{"formula": "Sn3Th5", "sg": "P6_3/mcm", "case": "(10-10) surface plane", "xc": "ML-r²SCAN", "work function Φ [eV]": 3.8}
{"formula": "AsInO2", "sg": "P6_3/mmc", "case": "(10-11) surface plane", "xc": "ML-r²SCAN+rVV10", "work function Φ [eV]": 4.7}
{"formula": "PdRhNb6", "sg": "Pm-3", "case": "(321) surface plane", "xc": "ML-r²SCAN", "work function Φ [eV]": 3.9}
{"formula": "Y6SiP2S3", "sg": "C2/m", "case": "(11-2) surface plane", "xc": "ML-r²SCAN", "work function Φ [eV]": 2.9}
{"formula": "Sc2SiSe", "sg": "R-3m", "case": "(10-17) surface plane", "xc": "ML-r²SCAN+rVV10", "work function Φ [eV]": 4.4}
{"formula": "Mo15YC8", "sg": "I4/mmm", "case": "(112) surface plane", "xc": "ML-r²SCAN", "work function Φ [eV]": 3.9}
{"formula": "LiRuGe2", "sg": "Fm-3m", "case": "(110) surface", "xc": "ML-GGA-PBEsol", "work function Φ [eV]": 4.0}
{"formula": "Pd2Mn3", "sg": "P2/m", "case": "(011) surface plane", "xc": "ML-LDA", "work function Φ [eV]": 4.5}